Ca2MgIn2P4 (C2/m) / ML-r2SCAN meta-GGA / distance to the next valence band: 0.551 eV
TaAlO4 (I4_1/amd) / ML-r2SCAN meta-GGA / distance to the next valence band: 0.097 eV